A fitted model's guesses for possibly hypothetical materials (not simulated directly)

Compound; Space group; Case; Functional; Remark; Acceptor level (0/−1) above Ev [eV]
orthorhombic zinc monoantimonide; Pbca, No. 61; C dopant on a Sb site; ML-r2SCAN with HSE06 band edges; further charges may be stable; 0.0
MgZr2O5; Cmcm; Li on Mg's site; ML-r2SCAN with HSE06 band edges; further charges may be stable; 1.3
triclinic Nb2Se9; P-1, No. 2; Cl dopant on a Se site; ML-DD-RSH-CAM; further charges may be stable; 0.6
tetragonal zirconium orthogermanate; I41/amd, No. 141; Ge on the Zr site; ML-DFT-HSE06; further charges may be stable; 4.3
monoclinic Ac6GeSe2O15; P21/c, No. 14; P dopant on a Se site; ML-DD-RSH-CAM; further charges may be stable; 3.3
trigonal Ba7Cu3H17; P31c, No. 159; Cu on the Ba site; ML-r2SCAN with HSE06 band edges; further charges may be stable; 1.1
Ag2Nb4O11; Cc; Nb on Ag's site; ML-DFT-HSE06; further charges may be stable; 3.2
monoclinic Rb2Sn2O5; P21/c, No. 14; Sn-site vacancy; ML-DFT-HSE06; further charges may be stable; 2.0
tetragonal Al2TeS2; I41md, No. 109; Hf dopant on an Al site; ML-DFT-HSE06; further charges may be stable; 3.0
AgCuGa2O4; P-6m2; interstitial O; ML-r2SCAN with HSE06 band edges; further charges may be stable; 1.3
rhombohedral gold(III) oxide chloride; R-3, No. 148; Cl-site vacancy; ML-DFT-HSE06; further charges may be stable; 2.4
tetragonal ZnGa2GeN4; I-42m, No. 121; Si dopant on a N site; ML-r2SCAN with HSE06 band edges; further charges may be stable; 2.2
monoclinic lutetium monosilicate; C2/c, No. 15; Zr dopant on a Lu site; ML-DFT-HSE06; further charges may be stable; 6.2
HgAuSeF; P21/m; F vacancy; ML-r2SCAN with HSE06 band edges; further charges may be stable; 1.3
orthorhombic AuHg2InS4; Pmn21, No. 31; Au-site vacancy; ML-r2SCAN with HSE06 band edges; further charges may be stable; 0.1
LiGeBO4; I-4; Ge vacancy; ML-DFT-HSE06; further charges may be stable; 3.3
tetragonal Li2CdSiSe4; I-4, No. 82; Al dopant on a Si site; ML-r2SCAN with HSE06 band edges; further charges may be stable; 0.7
monoclinic B16H12K2O6; P21/c, No. 14; H-site vacancy; ML-DFT-HSE06; further charges may be stable; 4.5
GaNbO4; C2/m; interstitial H; ML-DD-RSH-CAM; further charges may be stable; 5.8
rhombohedral MgIn4As4Se; R3m, No. 160; As-site vacancy; ML-DFT-HSE06; further charges may be stable; 0.8
orthorhombic MgMn5Se6; Amm2, No. 38; Mg-site vacancy; ML-DFT-HSE06; further charges may be stable; 0.4
trigonal GaAl5O9; P3c1, No. 158; N dopant on an O site; ML-DFT-HSE06; further charges may be stable; 2.4
tetragonal Mg2SnSiP4; I-4, No. 82; Li dopant on a Mg site; ML-r2SCAN with HSE06 band edges; further charges may be stable; 0.3
orthorhombic Ag2SiSe3; Cmc21, No. 36; Se-site vacancy; ML-DFT-HSE06; further charges may be stable; 1.3